## tetragonal BeGeP<sub>2</sub> in I-42d, no. 122, Sb dopant on a Ge site
ML-r2SCAN with HSE06 band edges results
remark: further charges may be stable
charge-state transition level (+1/0) referenced to the VBM: 1.5 eV

## La2Ti3O9 in P21/m
ML-r2SCAN meta-GGA results
m<sub>e</sub>*: 1.5 m0

## Ti4MoC3N2 in P63/mmc
ML-r2SCAN meta-GGA results
bulk modulus: 299 GPa

## KTa<sub>0.5</sub>Nb<sub>0.5</sub>O<sub>3</sub>/CaHfO<sub>3</sub> heterojunction grown on Sr<sub>0.5</sub>Pb<sub>0.5</sub>Hf<sub>0.5</sub>Sn<sub>0.5</sub>O<sub>3</sub>(001)
an ML model of a dielectric-dependent hybrid + SOC results
remark: this method failed a lab check
valence band offset ΔE<sub>v</sub> (positive if lower in CaHfO<sub>3</sub>): 0.6 eV

## Na7AgSi8O8N8 in P1, (011) surface
ML-r2SCAN+rVV10 results
ionization potential (IP): 4.2 eV

## BaZr<sub>0.25</sub>Ti<sub>0.75</sub>O<sub>3</sub>/YSc<sub>0.5</sub>Lu<sub>0.5</sub>O<sub>3</sub> heterojunction grown on Ba<sub>0.5</sub>Pb<sub>0.5</sub>SnO<sub>3</sub>(001)
an ML model of a dielectric-dependent hybrid + SOC results
remark: this method failed a lab check
conduction band offset ΔE<sub>c</sub> (positive if lower in BaZr<sub>0.25</sub>Ti<sub>0.75</sub>O<sub>3</sub>): 3.3 eV

## tetragonal La<sub>2</sub>Mn<sub>2</sub>O<sub>3</sub>Se<sub>2</sub> in I4/mmm, no. 139
ML-r2SCAN meta-GGA results
effective mass of holes: 2.2 m0

## åkermanite-type Sr<sub>2</sub>CuSi<sub>2</sub>O<sub>7</sub>, Cu and Si on each other's sites, charge: 0
ML-r2SCAN meta-GGA results
formation energy of a close antisite pair: 2.2 eV

## Ra2InBiO in P21/m
ML-r2SCAN+rVV10 results
effective mass of holes: 0.4 m0

## P63/m Ti3Se4(10-10) on P213 FeSi(110)
ML-r2SCAN+rVV10 results
remark: this method failed a lab check
W<sub>sep</sub>: 1.9 J m⁻²

## CaMn3(CO3)4 in R32
ML-HSE06 hybrid DFT results
estimated band-gap energy: 5.3 eV

## Pb(111) on Ta<sub>2</sub>B(101)
ML-r2SCAN+rVV10 results
remark: this method failed a lab check
W<sub>sep</sub>: 2.4 J m⁻²

## orthorhombic Rb<sub>2</sub>LiTaO<sub>4</sub> in Cmc2<sub>1</sub>, no. 36
ML-HSE06 hybrid DFT results
estimated band-gap energy: 5.7 eV

## trigonal BaMg<sub>5</sub>P<sub>4</sub> in P-3m1, no. 164, interstitial Ba
ML-HSE06 hybrid DFT results
remark: further charges may be stable
charge-state transition level (+1/0) referenced to the VBM: 1.6 eV

## V3NiB5 in Cmcm, (111) surface
ML-DFT (PBEsol) results
electron work function: 4.8 eV

## tetragonal Sn in I4<sub>1</sub>/amd, no. 141, dilute Ru solute
ML-r2SCAN meta-GGA results
enthalpy of solution from the pure element: 1.0 eV

## argyrodite Ag<sub>7</sub>PS<sub>6</sub>, F dopant on a S site, under the most favorable growth conditions for the defect
ML-r2SCAN with HSE06 band edges results
remark: further charges may be stable
formation energy for E<sub>F</sub> in the middle of the band gap: 0.5 eV

## orthorhombic MnGe<sub>3</sub>O<sub>8</sub> in Cmmm, no. 65
ML-r2SCAN meta-GGA results
estimated band-gap energy: 1.6 eV

## hexagonal ordered Ba<sub>0.5</sub>Sr<sub>0.5</sub>Mn<sub>2</sub>Ge in P-6m2, no. 187, (10-13) face
ML-r2SCAN meta-GGA results
electron work function: 3.0 eV

## CaZn7O8 in Cm, N on O's site
ML-r2SCAN with HSE06 band edges results
remark: further charges may be stable
charge-state transition level (0/−1) referenced to the VBM: 1.7 eV

## orthorhombic Ge<sub>4</sub>OSe<sub>3</sub> in Pmn2<sub>1</sub>, no. 31
ML-r2SCAN+rVV10 results
m<sub>e</sub>*: 0.4 m0

## orthorhombic NiV<sub>2</sub>O<sub>6</sub> in Cmmm, no. 65
ML-HSE06 hybrid DFT results
estimated band-gap energy: 2.5 eV

## InAs0.75P0.25/ZnSe0.625Te0.375 on InP(001)
ML-HSE06 + SOC results
remark: this method failed a lab check
valence band offset ΔE<sub>v</sub> (positive if lower in ZnSe<sub>0.625</sub>Te<sub>0.375</sub>): 0.4 eV

## Ba2Pt2Co in Immm, (112) surface
ML-r2SCAN+rVV10 results
electron work function: 2.5 eV